Machine-learning estimates, not calculations

[surrogate HSE06] SiC, Bi_C–V_C complex, q = 0, 3C: long-range migration barrier = 5.82 eV
[surrogate HSE06] monoclinic HfO2 (space group P21/c), interstitial lithium beside fluorine substituting for oxygen (remark: shallow levels aren't counted): location of ε(0/-2) above the valence band edge = 5.61 eV